ML-r²SCAN+rVV10 predicts that amorphous Lu2O3-doped ZnO (17.6 mol% Lu2O3) (remark: a learned potential made the glass) has a tensile modulus of 94 GPa.
ML-DD-RSH-CAM predicts that a vacant hydrogen site (Va_H) in monoclinic Mg3Cs2H8 (No. 12) (remark: further charges may be stable) has a transition level ε(+/0) measured from the VBM of 3.73 eV.
ML-HSE06 gives monoclinic HgAg2SiTeS3 (No. 8) a high-frequency dielectric constant ε_∞ of 7.07.
ML-HSE06+D3 predicts that orthorhombic Bi4AgNiMg2Dy2 (No. 25) (remark: 4f levels left out) has a predicted bandgap energy of 0.00 eV.
ML-r2SCAN gives monoclinic MgCuCaO3 (No. 9) a predicted bandgap energy of 1.01 eV.
ML-r2SCAN gives the (001) facet of triclinic Mo2Cr13 (No. 2) a surface energy σ of 2.50 J/m2.
ML-r²SCAN+rVV10 predicts that the (100) facet of monoclinic NbKSiO5 (No. 14) has an ionization potential of 5.90 eV.
ML-r²SCAN+rVV10 predicts that β-WP2(010) grown on rhombohedral NaLuS2(0001), coincidence cell 2 (remark: this method failed a lab check) has a work of separation per unit area of 0.35 J/m2.
ML-HSE06 predicts that O vacancy in BaHo2NiO5 (Pccn) (remark: further charges may be stable; 4f levels left out) has a transition level ε(+/0) measured from the VBM of 2.79 eV.
ML-r2SCAN predicts that Br solute in Al at 750 K has a segregation free energy at grain boundaries (ΔF_seg) of -1.61 eV.
ML-r2SCAN predicts that the (100) facet of orthorhombic FePaY (No. 62) has a surface energy σ of 1.36 J/m2.
ML-r²SCAN+rVV10 predicts that a-Ga2O3-ZnO-SnO2 (35.1 mol% Ga2O3 and 13.5 mol% SnO2, balance ZnO) (remark: a learned potential made the glass) has a ΔE_form of -1.83 eV per atom.
ML-r²SCAN and HSE06 predicts that hexagonal AlFeLu3O7 (No. 173) has a high-frequency dielectric constant ε_∞ of 3.86.
ML-PBEsol gives the (112) surface of Ti4WBi2 (I4/mcm) a vacuum work function of 3.83 eV.
ML-r2SCAN gives the (110) facet of cubic RuSrF6 (No. 225) a surface energy σ of 0.40 J/m2.
ML-r²SCAN+rVV10 predicts that amorphous Nb2O5/Bi2O3-doped TiO2 (12.9 mol% Nb2O5 and 9.8 mol% Bi2O3) (remark: a learned potential made the glass) has a tensile modulus of 98 GPa.
ML-r²SCAN and HSE06 gives tetragonal Be8CaN6 (No. 139) a total (electronic + ionic) dielectric constant of 12.1.
ML-r2SCAN predicts that Yb4Hf9Bi3As12 (P-3m1) has a ΔH_f of -1.12 eV per atom.
ML-r²SCAN+rVV10 gives Pnnm In4Se3(010) on Imma SiB3(010) (remark: this method failed a lab check) a work of separation per unit area of 1.40 J/m2.
ML-r²SCAN+rVV10 predicts that C31H32IF3O3 (C2) has a predicted bandgap energy of 3.50 eV.
ML-r²SCAN with HSE06's shift predicts that amorphous Si80P7B8Y5 oxide (remark: a learned potential made the glass; this method failed a lab check) has a predicted optical band gap E_g from the Tauc plot of 7.20 eV.
ML-r²SCAN+rVV10 gives a stack of two Zr3WSe8 monolayers (remark: this method failed a lab check) a separation energy per unit area of 0.311 J/m2.
ML-r2SCAN predicts that orthorhombic AlZnLaMg (No. 47) has a plasma frequency ω_p of 4.29 eV.
ML-r2SCAN predicts that the (010) facet of orthorhombic Ba2SbTe2 (No. 72) has a vacuum work function of 3.36 eV.